Properties predicted by machine learning for possibly hypothetical materials (not first-principles results).

[ML-r2SCAN+U+rVV10] Sc2BSb3O9 (C2/m): estimated least direct gap = 3.18 eV
[ML-GW (G0W0 from r2SCAN)] orthorhombic CuAu2TaTe4 (Pma2): estimated least direct gap = 1.56 eV
[ML-HSE] monoclinic C5H10Cl2O2 (Cc): estimated least direct gap = 6.95 eV
[ML-HSE] monoclinic ordered AgAlTe1.5S0.5 (C2): estimated least direct gap = 2.20 eV
[ML-HSE] monoclinic Ga(SO4)(OH) (C2/c): estimated least direct gap = 6.36 eV
[ML-r2SCAN+rVV10] AgMgI3 (P-31m): estimated least direct gap = 3.13 eV
[ML-HSE] triclinic Mn9H18N4O6 (P1): estimated least direct gap = 2.15 eV
[ML-HSE] rhombohedral K4HgGa12Sb6P4 (R-3): estimated least direct gap = 0.82 eV